Mn(NInO)2 — ML-estimated band gap: 1.5 eV
Take the ML-estimated hardness of Cu10Cd2As4Te13 to be 2.13 GPa.
It is known that EuAgSeCl has an ML-estimated volume per atom of 24.5 Å³.
Bear in mind that Ba3Ta4InTeO10 has an ML-estimated Debye characteristic temperature of 250 K.